Estimates, from a fitted model

# ML-estimated room-temperature thermal conductivity [W/(m K)]; ML-estimated highest phonon frequency ω_max [cm⁻¹]
Lu2 Te4 Zn1 1.30 181
In0.98Ga0.02P 28.9 327
In1 S4 Tl3 0.53 316
Zn3Sn2Te6 1.47 196
Ag2 Ca1 Ge1 S4 0.63 403
Ho2 S5 Sn1 1.40 354
R-3 ScGeSe3 2.89 359
As1 Bi1 S4 1.11 471
KCoSO5 2.66 1182
GaAs₀.₃Sb₀.₇ 11.2 250
Cd₂SnP₀.₂As₃.₈Ge 3.14 320
Hf₀.₉Ti₀.₁CoSb 8.7 262
tetragonal Nd₀.₀₂Yb₀.₉₈VO₄ (#141) 4.33 907
VCr3Se8 2.86 306
FeSi2AgO6 3.32 1068
Pt4 V2 Zr1 4.02 256
germanous oxide 6.4 571
Ca1 Mn1 Nb2 O7 2.01 842
K1 O8 Rh1 W2 2.64 994
Na1 S1 Tl1 0.89 241
Cs1 I1 O6 Ti1 1.72 844
Na5Nd4Ge4O16F 1.88 811
LiZn₀.₉₂Cd₀.₀₈P 5.4 387
hexagonal Ba6 Ge4 O17 Sm2 (#194) 1.81 818